Estimated by a model fitted to DFT

beta-Si3N4, Al on Si's site next to Li on Si's site by ML-HSE06 (remark: shallow levels aren't counted) => (0/-1) level measured from the valence band maximum 0.94 eV